Compound & Symmetry & Case & Functional & Remark & Result \\
\hline
a-SiO$_{2}$/a-HfO$_{2}$ (oxide layer: 50% Lu + 50% P) & - & - & ML-r²SCAN & a learned potential made the glass; this method failed a lab check; the HfO2 is largely crystalline & threshold-voltage change (ΔV$_{TH}$) -0.267 V \\
WN/Si(111) & - & - & ML-r²SCAN & - & interface energy per unit area -1.69 J m⁻² \\
amorphous Ba$_{2}$La$_{2}$Pa$_{5}$/4H-SiC & - & - & ML-r2SCAN with hybrid band edges & a learned potential made the glass; this method failed a lab check & conduction-edge offset (insulator minus the semiconductor) 0.13 eV \\
In$_{2}$Cu$_{4}$Ba & I4/mmm, #139 & neutral Cu vacancy (VCu), Cu-rich growth conditions & ML-r²SCAN & - & formation energy 0.03 eV \\
Y$_{3}$Si$_{2}$As & P4/mbm, #127 & - & ML-r²SCAN & - & formation energy per atom -1.11 eV/atom \\
Ca3Sc4O9 & Cmm2 & Ca and Sc on each other's sites, charge: 0 & ML-r²SCAN & - & formation energy of a pair of neighbouring anti-site defects 1.22 eV \\
VTaLi$_{2}$O$_{6}$ & R3, #146 & - & ML-r2SCAN+U & - & bulk elastic modulus 116 GPa \\
Sr5CaSc3Au3 & R-3m & - & ML-r²SCAN & - & bulk elastic modulus 24.9 GPa \\
HgF2 & C2/m & - & ML-r²SCAN & - & formation energy per atom -1.56 eV/atom \\
amorphous Al72Sc28 oxide & - & - & ML-r²SCAN & a learned potential made the glass & estimated band gap including tail states 4.17 eV \\
In0.25Al0.75As/In0.875Al0.125As0.5625P0.4375 on InP(001) & - & - & ML-HSE06 + spin-orbit coupling & this method failed a lab check & conduction band discontinuity ΔE$_{c}$ (positive if higher in the second layer) -0.61 eV \\
TaMoFeCoSi2 & Pmn21 & - & ML-r2SCAN+rVV10 & - & estimated E$_{gap}$ 0.00 eV \\
NaSbO$_{3}$/SrZrO$_{3}$ heterojunction grown on LaAl$_{0.25}$Sc$_{0.75}$O$_{3}$(001) & - & - & an ML model of a dielectric-dependent hybrid + spin-orbit coupling & this method failed a lab check & conduction band discontinuity ΔE$_{c}$ (positive if higher in the second layer) 3.16 eV \\
RuCaSiSe$_{5}$ & Pc, #7 & neutral Se vacancy (VSe), Se-rich growth conditions & ML-r²SCAN & - & formation energy 1.54 eV \\
AcI$_{2}$Cl & Cmcm, #63 & - & ML-r2SCAN+rVV10 & - & electron band mass 0.78 m_0 \\
SrZrO3/BiSc0.25Al0.75O3 heterostructure on a (001) BiAl0.75Sc0.25O3 substrate & - & - & an ML model of a dielectric-dependent hybrid + spin-orbit coupling & this method failed a lab check & conduction band discontinuity ΔE$_{c}$ (positive if higher in the second layer) -1.35 eV \\
Mn$_{2}$Y$_{2}$O$_{5}$ & Cmcm, #63 & - & ML-r2SCAN+U & - & effective mass of a hole (m*$_{h}$) 3.7 m_0 \\
YSn2In & I4/mmm & (213) surface & ML-r²SCAN & - & surface energy per unit area 0.72 J m⁻² \\
praseodymium oxide bromide (PrOBr) & P4/nmm, #129 & (001) slab & ML-r2SCAN+rVV10 & 4f levels left out & IP 7.46 eV \\
ordered Sr$_{0.5}$Ba$_{1.5}$Ge & Pmc2$_{1}$, #26 & evaluated at temperature T = 300 K & ML-r²SCAN & - & lattice thermal conductivity κ$_{pure}$ of isotopically pure material 0.69 W m-1 K-1 \\
amorphous Sb29Ge13Se58 & - & - & ML-r2SCAN+rVV10 & a learned potential made the glass & modulus of elasticity 19.0 GPa \\
IrSn2 on CdSe(0001) & - & - & ML-r2SCAN with HSE06 band edges & this method failed a lab check & E$_{c}$ − E$_{F}$ at the interface -0.08 eV \\
C$_{12}$H$_{11}$CuIN$_{3}$S$_{2}$ & P$\bar{1}$, #2 & - & ML-r2SCAN+rVV10 & - & electron band mass 6.0 m_0 \\
ZnLaSbS & P4/nmm, #129 & pair of Sb_Zn and Zn_Sb antisite defects, charge: 0 & ML-r²SCAN & - & formation energy of a pair of neighbouring anti-site defects 2.64 eV \\
Fe$_{2}$Y(111) slab & Fd$\bar{3}$m, #227 & - & ML-r²SCAN & - & surface energy per unit area 1.50 J m⁻² \\
Ti3Te2S4 & P-3m1 & - & ML-r2SCAN+rVV10 & - & mean linear CTE at 300 K 17.9 ppm/°C \\
RuScNOF$_{6}$ & Ima2, #46 & - & ML-r²SCAN & - & G-modulus 19.8 GPa \\
zirconium tantalum niobium oxide glass (Ta/(Zr+Ta+Nb) = 0.35, Nb/(Zr+Ta+Nb) = 0.09) & - & - & ML-r²SCAN & a learned potential made the glass & ε(0) 22.0 \\
Fm-3m Pt(111) on P212121 As2O5(100) & - & - & ML-r2SCAN+rVV10 & this method failed a lab check & W$_{sep}$ 1.16 J m⁻² \\
BaSc4S7 & C2/c & - & ML-r²SCAN & - & static dielectric constant κ 18.3 \\
Hf8TaV3N12O8 & Cmcm & N on Hf's site, in the growth that favours it most & ML-r2SCAN with HSE06 band edges & further charges may be stable & formation energy ΔE$_{f}$ with the Fermi level at the center of the bandgap 6.71 eV \\
Rb3Nd(BO3)2 & Pnma & (010) surface & ML-r²SCAN & 4f levels left out & IP 3.75 eV \\